To the reader: each result here is what a machine-learned model estimates the named functional would give, not a calculation or measurement. Some random noise has been added.

If you need the work of separation after relaxation for a film of Al(001) on β-gallia-type Ga2O3(010) with O impurities at 8.7e14 cm⁻² at the interface (remark: not checked against measurements), ML-estimated r2SCAN gives 3.0 J/m2.
Turning to Pt at a site normally held by Si immediately neighbouring the N interstitial in Si, the ML-estimated HSE06 binding energy (energy released when two neutral defects form a neutral pair) amounts to 0.74 eV.
If you need the binding energy (energy released when two neutral defects form a neutral pair) for the 1NN complex of interstitial Cl with an extra Mo atom between lattice sites in bixbyite Y2O3, ML-estimated HSE06 gives 4.11 eV.
Property: segregation energy (final minus initial energy as the dopant leaves the semiconductor interior for the best interface site); system: a substitutional N atom at the SiGe(001) face beneath a layer of Nb (bcc) (remark: an idealized interface); ML-estimated r2SCAN value: about -2.82 eV.
